Q: What does ML-r2SCAN give for PtNiCu₂LuEr (space group P6̄2m)?
A: The interband contribution to ε2 at 3 eV is 11.3.

Task: estimate the ML-r2SCAN result for Rh2Au3Zr2 (space group C2/m).
Answer: interband contribution to ε2 at 3 eV 19.9

Task: estimate the ML-r2SCAN result for Pb6BiP3Se2 (space group C2/m).
Answer: interband contribution to ε2 at 3 eV 23.5

Task: estimate the ML-r2SCAN result for GaCu₂Sr₂ (space group C2/c).
Answer: interband contribution to ε2 at 3 eV 5.32

Q: What does ML-r²SCAN+rVV10 give for ScNiS₄ (space group P2/m)?
A: The interband contribution to ε2 at 3 eV is 6.58.

Task: estimate the ML-r2SCAN result for PtZrAs (space group P6̄2m).
Answer: interband contribution to ε2 at 3 eV 16.4

Task: estimate the ML-r2SCAN result for Bi₂Ni₇ (space group P4₂/mnm).
Answer: interband contribution to ε2 at 3 eV 11.2

Q: What does ML-r2SCAN give for Zn₃Ba₂ (space group Immm)?
A: The interband contribution to ε2 at 3 eV is 7.19.